Rough figures, taken from calculations and perturbed at random

Compound  Space group  Case  Functional  Remark  Result
hexagonal La2O3  -  Hf on the La site next to a Si atom occupying a La site  approximate HSE06  the host may rearrange around Hf_La–Si_La(0); a level of Hf_La(0) may be missing  binding energy (positive if they attract) (between neutral defects) 1.8 eV
wurtzite ZnO  P63mc  Li-on-Zn substitution and substitutional Si on the Zn site side by side  approximate HSE06  a level of Li_Zn(0) may be missing; Li_Zn probably holds its hole too weakly here  binding energy for all-neutral constituents 3.39 eV
β-Ga2O3  -  substitutional S on the O sublattice paired with a H atom at an interstitial site  approximate HSE06  -  binding energy associated with S_O(+2) + H_i(+1) → S_O–H_i(+3) -0.63 eV
monoclinic ZrO2  -  Ge_Zr substitutional defect adjacent to the Ca_Zr substitutional defect  approximate HSE06  -  binding energy (attraction positive) for Ca_Zr(-2) + Ge_Zr(0) → Ca_Zr–Ge_Zr(-2) 0.54 eV
α-Al2O3  -  Cl on O's site next to a vacancy of O  approximate HSE06  the host may rearrange around Cl_O–v_O(-2); a lower state of Cl_O–v_O(-2) may be missing; the host may rearrange around Cl_O(-1)  Fermi-level-dependent binding energy at the conduction band's bottom 2.4 eV
rock-salt MgO  -  complex of fluorine replacing an oxygen atom and a hydrogen interstitial  approximate HSE06  -  binding energy of the +2 complex -0.71 eV
wurtzite AlN  -  Li-on-Al substitution with substitutional Ca on the Al site as its nearest neighbour  approximate HSE06  -  binding energy (positive if they attract) (Ca_Al(-1) + Li_Al(-2) → Ca_Al–Li_Al(-3)) -0.78 eV
rutile GeO2  P42/mnm  single Al atom replacing Ge directly beside the Al_Ge substitutional defect  approximate HSE06  -  binding energy of the complex formed via Al_Ge(0) + Al_Ge(0) → Al_Ge–Al_Ge(0) 0.12 eV
polar orthorhombic HfO2  -  complex of a La_Hf substitution and a hydrogen interstitial  approximate HSE06  -  E_B (neutral) 5.21 eV
wurtzite GaN  P63mc  F occupying one N site immediately neighbouring the Ca-on-Ga substitution  approximate HSE06  -  binding energy of the complex formed via Ca_Ga(-1) + F_N(0) → Ca_Ga–F_N(-1) 0.61 eV
zinc-blende GaP  -  complex of a Cd atom occupying a Ga site and Zn substituting for Ga  approximate HSE06  -  reaction energy gain for Cd_Ga(-1) + Zn_Ga(-1) → Cd_Ga–Zn_Ga(-2) -0.41 eV
sinoite (Si2N2O)  -  missing O atom beside B replacing a Si atom  approximate HSE06  -  binding energy (positive if they attract) (B_Si(0) + v_O(0) → B_Si–v_O(0)) 3.02 eV
anatase TiO2  I41/amd  vacancy of O next to interstitial H  approximate HSE06  the atom fills the vacancy  binding energy of the neutral pair 0.92 eV
rutile SnO2  -  nearest-neighbor pair of Sb on the Sn site and substitutional Ga on the Sn sublattice  approximate HSE06  -  charge-neutral pair binding energy 2.42 eV
bromellite (BeO)  -  B-on-Be substitution immediately neighbouring one H atom in an interstitial position  approximate HSE06  -  energy released by the reaction B_Be(+1) + H_i(-1) → B_Be–H_i(0) 1.24 eV
diamond cubic Si  Fd-3m  copper interstitial beside indium substituting for silicon  approximate HSE06  -  neutral binding energy 1.48 eV